Estimates for ideal, clean interfaces

According to ML-estimated r2SCAN+rVV10, NaBr(100)/Al$_4$CO$_4$(010) has a work of separation of 0.5 J/m².

According to ML-estimated r2SCAN+rVV10, NbSe$_3$(001)/Ac(111) has a work of separation of 2.08 J/m².

According to ML-estimated r2SCAN+rVV10, Fe(100)/CaAg(111) has a work of separation of 2.12 J/m².

According to ML-estimated r2SCAN+rVV10, Ca(110)/Pt(100) has a work of separation of 3.96 J/m².

At the ML-estimated r2SCAN+rVV10 level, YF$_3$(010)/SiB$_3$(100) shows a work of separation of 1.15 J/m².

According to ML-estimated r2SCAN+rVV10, Pm-3m CuAu3(111) on R-3c AlF3(10-11) (remark: this method failed a lab check: work of separation) has a work of separation of 0.34 J/m².

At the ML-estimated r2SCAN+rVV10 level, Pm-3m MgAg(110) on Fm-3m LaTe(100) shows a work of separation of 1.1 J/m².

According to ML-estimated r2SCAN+rVV10, Co$_2$B(101)/CoSn(20-21) has a work of separation of 3.24 J/m².

At the ML-estimated r2SCAN+rVV10 level, Ta(110)/Nd$_2$O$_2$S(0001) (remark: this method failed a lab check: work of separation) shows a work of separation of 1.88 J/m².

According to ML-estimated r2SCAN+rVV10, Fe$_2$O$_3$(0001)/InF$_3$(0001) has a work of separation of 1.13 J/m².

At the ML-estimated r2SCAN+rVV10 level, P21/c Co2Al9(001) on Pnnm FeAs2(101) (remark: this method failed a lab check: work of separation) shows a work of separation of 2.81 J/m².

At the ML-estimated r2SCAN+rVV10 level, F-43m CdTe(110) on I4mm Pb2ZrTiO6(100) [perovskite (110)] shows a work of separation of 0.68 J/m².

At the ML-estimated r2SCAN+rVV10 level, P63/mmc Mg(0001) on I41/amd TbAsO4(100) (remark: this method failed a lab check: work of separation) shows a work of separation of 0.8 J/m².

At the ML-estimated r2SCAN+rVV10 level, NbSi$_2$(10-10)/NbIr$_3$(110) shows a work of separation of 5.59 J/m².

According to ML-estimated r2SCAN+rVV10, Nb$_2$GaC(0001)/LaLuO$_3$(100) (remark: this method failed a lab check: work of separation) has a work of separation of 2.12 J/m².

According to ML-estimated r2SCAN+rVV10, Cr$_5$B$_3$(112)/Cu$_2$HgSiS$_4$(010) (remark: this method failed a lab check: work of separation) has a work of separation of 2.38 J/m².

According to ML-estimated r2SCAN+rVV10, P312 SrGeTeO6(0001) on Pnma GdAlO3(110) has a work of separation of 1.91 J/m².

According to ML-estimated r2SCAN+rVV10, Cu(001)/Nb$_2$C(01−12) (remark: this method has passed no lab check, and failed one on pairs that react) has a work of separation of 3.17 J/m².

According to ML-estimated r2SCAN+rVV10, TaSi$_2$(10-10)/Sc$_3$InN(100) has a work of separation of 2.86 J/m².

According to ML-estimated r2SCAN+rVV10, PdAs$_2$(100)/tetragonal GeO$_2$(110) (remark: this method failed a lab check: work of separation) has a work of separation of 1.08 J/m².

At the ML-estimated r2SCAN+rVV10 level, GdVO$_4$(110)/AlGaN$_2$(010) [wurtzite (10-10)] shows a work of separation of 1.02 J/m².

According to ML-estimated r2SCAN+rVV10, CoGa$_3$(100)/SrBi$_2$O$_4$(100) (remark: this method failed a lab check: work of separation) has a work of separation of 0.64 J/m².

According to ML-estimated r2SCAN+rVV10, Pmmn Ag3Sn(100) on F-43m CdS(110) (remark: this method failed a lab check: work of separation) has a work of separation of 0.75 J/m².

According to ML-estimated r2SCAN+rVV10, Ag(111)/Mo$_2$N(101) (remark: this method has passed no lab check, and failed one on pairs that react) has a work of separation of 2.09 J/m².

At the ML-estimated r2SCAN+rVV10 level, Ga(010)/Sr-terminated SrMoO$_3$(001) (remark: this method has passed no lab check, and failed one on pairs that react) shows a work of separation of 1.1 J/m².

At the ML-estimated r2SCAN+rVV10 level, NbP(103)/HgIn(01-12) shows a work of separation of 1.31 J/m².

According to ML-estimated r2SCAN+rVV10, Re(0001)/ScPd$_3$(111) has a work of separation of 4.5 J/m².

At the ML-estimated r2SCAN+rVV10 level, cubic La(100)/TiRe(111) shows a work of separation of 3.8 J/m².

According to ML-estimated r2SCAN+rVV10, C2/c Cu6Sn5(001) on I41/amd YSi2(001) has a work of separation of 1.92 J/m².

At the ML-estimated r2SCAN+rVV10 level, Co$_2$AlSi$_2$(01-11)/Ag$_2$F(01-11) shows a work of separation of 1.96 J/m².

According to ML-estimated r2SCAN+rVV10, zinc-blende BN(111)A/SrCaGe(100) has a work of separation of 1.81 J/m².

According to ML-estimated r2SCAN+rVV10, RuAl(110)/SrMoO$_4$(112) (remark: this method failed a lab check: a work of adhesion's change between two substrates) has a work of separation of 0.82 J/m².